Estimates for ideal, clean interfaces

compound, method, remark, work of separation [J/m²]
MoC(10-11) on a TbZn(111) substrate, estimated r²SCAN+rVV10, -, 3.33
NdPt2(111) on an Al4CO4(010) substrate, estimated r²SCAN+rVV10, this method failed a lab check: work of separation, 1.8